Surrogate-model predictions

Task: estimate the estimated r²SCAN+rVV10 result for P-3m1 SrMg2Bi2(10-11) on I-42m Zr3GeO8(101).
Answer: work of separation 1.48 J/m²

Task: estimate the estimated r²SCAN+rVV10 result for Mo5Ge3 (110) grown on LiPb (01-12).
Answer: work of separation 1.86 J/m²

Task: estimate the estimated r²SCAN+rVV10 result for PrB6 (111) grown on LaSe (100).
Answer: work of separation 1.24 J/m²

Q: What does estimated r²SCAN+rVV10 give for RbDyS2 (10-11) grown on Ar (111)?
A: The work of separation is 0.09 J/m².

Task: estimate the estimated r²SCAN+rVV10 result for Fd-3m ScNi2(100) on Fm-3m Ni(100).
Answer: work of separation 4.66 J/m²

Q: What does estimated r²SCAN+rVV10 give for V(110) on YAlO3(001) (orthorhombic perovskite structure) (remark: this method failed a lab check: a work of adhesion's change between two substrates)?
A: The work of separation is 2.46 J/m².

Q: What does estimated r²SCAN+rVV10 give for R-3m Bi4Se3(0001) on R-3m SnSb2Te4(0001) (remark: this method failed a lab check: work of separation)?
A: The work of separation is 0.41 J/m².

Q: What does estimated r²SCAN+rVV10 give for Pd(001) on TiO2(001) (brookite structure) (remark: this method failed a lab check: a work of adhesion's change between two substrates)?
A: The work of separation is 1.22 J/m².

Q: What does estimated r²SCAN+rVV10 give for the rock salt-type MgO (110)–Sc (0001) interface (remark: this method failed a lab check: a work of adhesion's change between two substrates)?
A: The work of separation is 2.44 J/m².

Q: What does estimated r²SCAN+rVV10 give for TaN (10-10) [P-6m2] grown on Nb2Se9 (010) (remark: this method failed a lab check: work of separation)?
A: The work of separation is 0.52 J/m².

Q: What does estimated r²SCAN+rVV10 give for Pt5Se4 (001) grown on MgSe (100) (remark: this method failed a lab check: work of separation)?
A: The work of separation is 0.66 J/m².

Task: estimate the estimated r²SCAN+rVV10 result for ZrS (001) grown on GeSe (001) (remark: this method failed a lab check: work of separation).
Answer: work of separation 0.46 J/m²

Task: estimate the estimated r²SCAN+rVV10 result for Im-3m Ta(100) on P-3m1 Mg3Sb2(0001) (remark: this method failed a lab check: work of separation).
Answer: work of separation 2.23 J/m²

Q: What does estimated r²SCAN+rVV10 give for Fm-3m Pt(111) on C2/c SnNb2O6(100) (remark: this method failed a lab check: work of separation)?
A: The work of separation is 1.48 J/m².

Task: estimate the estimated r²SCAN+rVV10 result for zinc-blende BN (100) grown on SrHfO3 (010).
Answer: work of separation 2.77 J/m²

Task: estimate the estimated r²SCAN+rVV10 result for TbMg (100) grown on NbAu2 (11-20).
Answer: work of separation 3.43 J/m²